A fitted model's guesses for real and hypothetical materials (not first-principles results)

With ML-r2SCAN, we obtain for amorphous Mg51S25Ge17Si7 oxide (remark: a learned potential made the glass) a static relative permittivity of 7.5.
Calculations on amorphous W60Al40 oxide with ML-r2SCAN (remark: a learned potential made the glass) yield a static relative permittivity of 7.8.
With ML-r2SCAN, we obtain for a-ZrO$_2$-SiO$_2$-Al$_2$O$_3$ (molar ratio 46.6:39.8:13.6) (remark: a learned potential made the glass) a static relative permittivity of 11.0.
Calculations on a-SiO$_2$-Al$_2$O$_3$-ZrO$_2$ (molar ratio 58.5:22:19.5) with ML-r2SCAN (remark: a learned potential made the glass) yield a static relative permittivity of 7.02.
Calculations on Nb$_{89}$Zr$_{11}$ amorphous alloy (ρ = 2.267 g/cm³) with ML-r2SCAN (remark: a learned potential made the glass) yield a static relative permittivity of 17.1.
Calculations on amorphous Ge13Fe45Te42 with ML-r2SCAN (remark: a learned potential made the glass) yield a static relative permittivity of 19.4.
Calculations on a-SiO$_2$-Al$_2$O$_3$-TiO$_2$-CaO (molar ratio 56.2:25:12.5:6.2) with ML-r2SCAN (remark: a learned potential made the glass) yield a static relative permittivity of 6.60.
Calculations on a-HfO$_2$-Y$_2$O$_3$-GeO$_2$ (molar ratio 64:12.4:23.6) with ML-r2SCAN (remark: a learned potential made the glass) yield a static relative permittivity of 16.5.
Calculations on a-Al$_2$O$_3$-P$_2$O$_5$-SiO$_2$ (molar ratio 54.4:21.1:24.6) with ML-r2SCAN (remark: a learned potential made the glass) yield a static relative permittivity of 5.92.
Calculations on a-Cr$_{44}$H$_{42}$Sc$_{11}$O$_3$ (ρ = 2.290 g/cm³) with ML-r2SCAN (remark: a learned potential made the glass) yield a static relative permittivity of 15.1.
Calculations on a-SiO$_2$-ZrO$_2$-La$_2$O$_3$ (molar ratio 44.3:42:13.6) with ML-r2SCAN (remark: a learned potential made the glass) yield a static relative permittivity of 14.9.
With ML-r2SCAN, we obtain for amorphous Zr44Si32Ti24 oxide (remark: a learned potential made the glass) a static relative permittivity of 14.9.
With ML-r2SCAN, we obtain for a-Se$_{51}$Te$_{28}$Ge$_{21}$ (remark: a learned potential made the glass) a static relative permittivity of 12.5.
With ML-r2SCAN, we obtain for amorphous La54Pb35Si11 oxide (remark: a learned potential made the glass) a static relative permittivity of 21.0.
Calculations on a-Ge$_{38}$Hf$_{36}$As$_{26}$ with ML-r2SCAN (remark: a learned potential made the glass) yield a static relative permittivity of 19.5.
Calculations on amorphous TiO$_2$-doped SiO$_2$ (4 mol% TiO$_2$) with ML-r2SCAN (remark: a learned potential made the glass) yield a static relative permittivity of 3.88.